monoclinic Li2TbYTe4 [P2/m, no. 10] by ML-r2SCAN+rVV10 (remark: 4f levels left out) => predicted bandgap energy 1.1 eV
La(OH)2Br [Pnn2] by ML-r2SCANh => static dielectric constant 12
trigonal Ba2SrAl10Ag5Rh2 [P3m1, no. 156] by ML-r²SCAN => ω_p 3.9 eV
MgCd3Te4 [P-43m], Nd on Cd's site, in the growth that favours it most by ML-r2SCAN+rVV10 with HSE06 band edges (remark: further charges may be stable) => defect formation energy at mid-gap 1.1 eV